1. PbZr0.25Ti0.75O3/SrSnO3 on PbHf0.5Ge0.5O3(001): an ML model of a dielectric-dependent hybrid+SOC (remark: this method failed a lab check) electron barrier from the first layer into the second 0.26 eV